Estimates for ideal, clean interfaces

ML-r2SCAN+rVV10 gives hexagonal TaSi2(10-10) on orthorhombic ZrPtGe(100) a work of separation of 4 J m⁻².
ML-r2SCAN+rVV10 gives orthorhombic NbB(010) on cubic AlP(110) (remark: this method failed a lab check: work of separation) a work of separation of 2.86 J m⁻².
ML-r2SCAN+rVV10 predicts that Fm-3m ZrB12(100) on Fd-3m YPt2(100) has a work of separation of 3.76 J m⁻².
ML-r2SCAN+rVV10 predicts that cubic KZnF3(100) on cubic SrZrO3(100) has a work of separation of 2.35 J m⁻².
ML-r2SCAN+rVV10 gives tetragonal TiAlN2(001) [rock salt (100)] on orthorhombic GeSe(100) (remark: this method failed a lab check: work of separation) a work of separation of 1.33 J m⁻².
ML-r2SCAN+rVV10 gives NaCl-type PaN(111) on 3C-Ag(111) a work of separation of 2.67 J m⁻².
ML-r2SCAN+rVV10 gives La(001)/Ta-terminated Ta2N(0001) (remark: this method has passed no lab check, and failed one on pairs that react) a work of separation of 2.96 J m⁻².
ML-r2SCAN+rVV10 gives hexagonal Mg(10-10) on tetragonal MoB(001) a work of separation of 2.48 J m⁻².
ML-r2SCAN+rVV10 gives tetragonal WSi2(001) on body-centered cubic W(110) a work of separation of 4.81 J m⁻².
ML-r2SCAN+rVV10 predicts that bct In(101) on orthorhombic CrB(021) has a work of separation of 3.09 J m⁻².
ML-r2SCAN+rVV10 predicts that cubic Si(100) on tetragonal InGaAs2(001) [zincblende (100)] has a work of separation of 1.84 J m⁻².
ML-r2SCAN+rVV10 gives cubic Pd3Sn(111) on hexagonal Ti2AlC(0001) a work of separation of 4.24 J m⁻².
ML-r2SCAN+rVV10 predicts that cubic ScPt(110) on hexagonal WC(10-11) has a work of separation of 3.37 J m⁻².
ML-r2SCAN+rVV10 predicts that La(001)/Re-terminated ReB2(0001) (remark: this method has passed no lab check, and failed one on pairs that react) has a work of separation of 2.94 J m⁻².
ML-r2SCAN+rVV10 predicts that tetragonal Rb2HgO2(001) on trirutile MgSb2O6(100) has a work of separation of 0.4 J m⁻².
ML-r2SCAN+rVV10 gives Ba(110)/BaO-terminated BaTiO3(001) (remark: this method failed a lab check: a work of adhesion's change between two substrates) a work of separation of 0.42 J m⁻².